ML estimates for known or invented materials (not simulated directly):

compound & method & remark & hole barrier from the first layer into the second [eV] \\
\hline
In$_{0.25}$Ga$_{0.75}$As$_{0.75}$Sb$_{0.25}$/In$_{0.5}$Al$_{0.5}$As$_{0.75}$P$_{0.25}$ heterojunction, strained to In$_{0.75}$Al$_{0.25}$As (001) & ML-HSE06+SOC & this method failed a lab check & 0.55 \\
InAs/Al$_{0.5}$Ga$_{0.5}$As$_{0.3125}$Sb$_{0.6875}$ heterojunction, strained to In$_{0.75}$Al$_{0.25}$As (001) & ML-HSE06+SOC & this method failed a lab check & -0.21 \\
Al$_x$Ga$_{1-x}$Sb (x = 0.625)/MgSe$_{1-x}$Te$_x$ (x = 0.75) heterojunction, strained to In$_{0.0625}$Ga$_{0.9375}$Sb (001) & ML-HSE06+SOC & this method failed a lab check & 1.37 \\
In0.1875Al0.125Ga0.6875As0.75P0.25/AlAs0.1875P0.8125 on GaP(001) & ML-HSE06+SOC & this method failed a lab check & 1.00 \\
GaAs$_{1-x}$P$_x$ (x = 0.75)/AlP heterojunction, strained to GaAs (001) & ML-HSE06+SOC & this method failed a lab check & 0.71 \\
GaAs$_{1-x}$Sb$_x$ (x = 0.3125)/AlAs$_{0.4375}$P$_{0.3125}$Sb$_{0.25}$ heterojunction, strained to InAs$_{0.625}$P$_{0.375}$ (001) & ML-HSE06+SOC & this method failed a lab check & 0.52 \\
In$_{0.0625}$Al$_{0.5}$Ga$_{0.4375}$Sb/Cd$_{0.5}$Mg$_{0.5}$Se$_{0.6875}$Te$_{0.3125}$ heterojunction, strained to InAs (110) & ML-HSE06+SOC & this method failed a lab check & 1.42 \\
In$_{0.4375}$Al$_{0.5625}$As$_{0.25}$P$_{0.75}$/AlAs$_{1-x}$P$_x$ (x = 0.6875) heterojunction, strained to GaAs (001) & ML-HSE06+SOC & this method failed a lab check & 0.14 \\
Al$_x$Ga$_{1-x}$As (x = 0.6875)/In$_{0.3125}$Al$_{0.4375}$Ga$_{0.25}$As heterojunction, strained to GaAs$_{0.1875}$P$_{0.8125}$ (001) & ML-HSE06+SOC & this method failed a lab check & -0.27 \\
InP/In$_{0.9375}$Ga$_{0.0625}$As$_{0.625}$P$_{0.375}$ heterojunction, strained to InP (001) & ML-HSE06+SOC & this method failed a lab check & -0.38 \\
AlSb/In0.75Al0.25As on InP(110) & ML-HSE06+SOC & this method failed a lab check & 0.55 \\
In$_x$Al$_{1-x}$P (x = 0.5)/Zn$_{0.3125}$Cd$_{0.25}$Mg$_{0.4375}$Se heterojunction, strained to InP (001) & ML-HSE06+SOC & this method failed a lab check & 0.67 \\
Al$_x$Ga$_{1-x}$Sb (x = 0.4375)/CdS$_{1-x}$Te$_x$ (x = 0.375) heterojunction, strained to InAs (001) & ML-HSE06+SOC & this method failed a lab check & 1.02 \\
In$_{0.875}$Al$_{0.125}$As$_{0.6875}$P$_{0.3125}$/In$_{0.9375}$Al$_{0.0625}$As$_{0.5}$P$_{0.5}$ heterojunction, strained to InAs$_{0.3125}$P$_{0.6875}$ (110) & ML-HSE06+SOC & this method failed a lab check & 0.06 \\
In0.8125Ga0.1875As/In0.5625Al0.4375As0.3125Sb0.6875 on InAs0.25P0.75(001) & ML-HSE06+SOC & this method failed a lab check & -0.51 \\
Al0.6875Ga0.3125P/GaAs0.625P0.375 on AlAs0.125P0.875(110) & ML-HSE06+SOC & this method failed a lab check & -0.85 \\
In0.625Al0.375As/In0.625Ga0.375P on InP(001) & ML-HSE06+SOC & this method failed a lab check & 0.13 \\
In$_{0.25}$Ga$_{0.75}$As$_{0.3125}$Sb$_{0.6875}$/In$_{0.3125}$Al$_{0.5}$Ga$_{0.1875}$Sb heterojunction, strained to HgTe (001) & ML-HSE06+SOC & this method failed a lab check & 0.25 \\
GaAs0.4375P0.5625/Ge on Cu0.25Ge0.75(001) & ML-HSE06+SOC & this method failed a lab check & -0.67 \\
In$_x$Al$_{1-x}$As (x = 0.1875)/CdSe$_{1-x}$Te$_x$ (x = 0.1875) heterojunction, strained to InP (001) & ML-HSE06+SOC & this method failed a lab check & 0.15 \\
In0.25Al0.0625Ga0.6875As/Al0.375Ga0.625Sb on InAs(001) & ML-HSE06+SOC & this method failed a lab check & -0.23 \\
In$_x$Ga$_{1-x}$Sb (x = 0.25)/GaAs$_{1-x}$Sb$_x$ (x = 0.4375) heterojunction, strained to InAs (001) & ML-HSE06+SOC & this method failed a lab check & 0.22 \\
Al$_{0.0625}$Ga$_{0.9375}$As$_{0.25}$P$_{0.75}$/GaAs$_{1-x}$P$_x$ (x = 0.8125) heterojunction, strained to InP (001) & ML-HSE06+SOC & this method failed a lab check & -0.01 \\
GaAs$_{1-x}$Sb$_x$ (x = 0.6875)/InAs heterojunction, strained to InP (110) & ML-HSE06+SOC & this method failed a lab check & 0.39 \\